Predictions of a model fitted to DFT for materials that may not exist (not first-principles results):

[ML-r2SCAN+D3] amorphous SiAsSeS (atomic ratio Si:As:Se:S = 17:17:49:17) (remark: a learned potential made the glass): form. energy = -0.26 eV per atom
[ML-r2SCAN+D3] amorphous As37Sb32S31 (remark: a learned potential made the glass): form. energy = -0.01 eV per atom